Co4Cu4Ca3 (Immm, no. 71) by ML-r²SCAN -> ωp 3.03 eV
Zn2Si (Fm-3m, no. 225) by ML-r²SCAN -> Tr(κL)/3 of the isotopically pure material at 300 K (BTE, r2SCAN functional) 6.9 W m-1 K-1
HfTiMnRh (P4mm) by ML-HSE06 -> predicted band gap Eg 0.00 eV
LaCu6 (P4/nbm), (201) surface by an ML model of the study of adsorption in HSE06+D4 (starting from r2SCAN's structures) -> E_ads of NH3 (HSE06+D4) -0.97 eV
Sr6YAl2Pd27 (P-1), (100) surface by ML-r2SCAN+rVV10 -> WF 3.84 eV
Bi2AsS2 (C2/m, no. 12), N incorporated on the S sublattice by ML-HSE06 (remark: further charges may be stable) -> (0/1+) level relative to the valence band maximum 0.01 eV
amorphous Ga47Ti37Pb16 oxide by ML-r2SCAN+rVV10 (remark: a learned potential made the glass) -> per-atom formation energy -2.47 eV per atom
Co3Ni2S8 (P63mc, no. 186), (11-20) face by ML-r²SCAN -> WF 5.60 eV
Pt host with In solute at T = 650 K by ML-r²SCAN -> grain-boundary segregation free energy ΔG_seg -0.17 eV
Ca3AsGe2 (P-62m, no. 189), (10-10) face by an ML model of the study of adsorption in HSE06 (starting from r2SCAN+rVV10's structures) -> HSE06 ΔE_ads(O) -0.97 eV
Ga0.68La0.27Mg0.05O0.784N0.461 glass by an ML model of a learned potential -> mass density 5.02 g/cc
AgBaS5 (C2/c, no. 15), (3 0 -2) face by ML-RPBE -> adsorption energy of atomic hydrogen at the GGA-RPBE level -0.07 eV
Sn3La15Ge2B4P6 (I4/mmm, no. 139) by ML-r2SCAN+rVV10 -> ωp 1.50 eV
Ag (001)/Sr-terminated SrMoO3 (001) (cubic perovskite type) interface by ML-r2SCAN+rVV10 (remark: this method failed a lab check) -> ideal work of separation 1.03 J/m²
Ga2CdSe2S2 (C2, no. 5), one selenium and one cadmium atom with their lattice sites swapped, charge: 0 by ML-r²SCAN -> formation energy of a close antisite pair 3.48 eV
PbHg2O2 (C2/c, no. 15), neutral O vacancy defect, O-rich limit by ML-HSE06 -> formation enthalpy 2.19 eV
NbSe2 (0001)/InAlP2 (100) [P-4m2] [zincblende (110)] Schottky contact by ML-r2SCAN+rVV10 with HSE06 band edges (remark: this method failed a lab check) -> n-type SBH 1.42 eV
AlBaF4 (Pnma, no. 62) by ML-HSE06 -> predicted band gap Eg 3.54 eV
Ca2InAlO5 (P63/mmc), (10-12) surface, from the bulk band edges by ML-HSE06 -> VBM depth below vacuum 5.97 eV
Pt host with Zr solute at T = 450 K by ML-r²SCAN -> grain-boundary segregation free energy ΔG_seg -0.23 eV
Sn2Al2Ca (R-3m, no. 166) by ML-r²SCAN -> formation energy per atom -0.28 eV per atom
K4WO5 (I4) by ML-HSE06 -> predicted band gap Eg 4.83 eV
CdMg2Te3 (P3m1, no. 156) by ML-r²SCAN -> formation energy per atom -0.88 eV per atom
Pb3CuTlMn3Ba6O19 (Cm, no. 8) by ML-r2SCAN+U -> electron effective mass 0.83 m0